All values below are estimates from a machine-learned model of what the named method would give, not calculations or measurements. Some random noise has been added.

For the segregation energy (final minus initial energy as the dopant leaves the semiconductor interior for the best interface site) for the Mo_i defect where ReSi (relaxed from COD 4124670) meets Si(111) (remark: an idealized interface), the estimated r2SCAN value is -2.0 eV.
For Er on Si(001) with N on a host lattice site at the interface (remark: an idealized interface), estimated r2SCAN gives the interfacial dopant segregation energy as -3.2 eV.
Method: estimated r2SCAN; property: dopant segregation energy (best interface site relative to the semiconductor interior, negative if the interface is preferred); structure: an interface between PdSn and Si(111) containing a single P atom replacing Si (remark: an idealized interface); value: -0.62 eV.
For reference, the estimated r2SCAN dopant segregation energy for an interstitial Zn atom at the interface of Li on Si(001) (remark: an idealized interface) is -2.0 eV.
For a single In atom replacing Si at an interface site in the amorphous ZrO1.71N0.19/SiGe3(001) stack (remark: an idealized interface; a learned potential made the glass), we find the estimated r2SCAN segregation energy per atom (most stable interface position minus a position inside the semiconductor) to be -0.02 eV.
Modelling the Ag/Si(110) heterointerface hosting substitutional Te on the Si site (remark: an idealized interface) with estimated r2SCAN, one finds that the best-site segregation energy is -2.33 eV.
In the estimated r2SCAN description of an extra vanadium atom between lattice sites in the interfacial region of Lu5Si3/Ge(001) (remark: an idealized interface), the interfacial segregation energy (energy at the preferred interface site, taking the semiconductor interior as zero) is -2.9 eV.
Estimated r2SCAN puts the interfacial dopant segregation energy for an interface between IrSi and SiGe(110) containing an interstitial Mo atom (remark: an idealized interface) at -0.5 eV.
Estimated r2SCAN | the In_Si substitutional defect at the buried interface of ScNiGa2-covered Si(001) (remark: an idealized interface) | best-site segregation energy (interface minus semiconductor interior) | about -1.78 eV
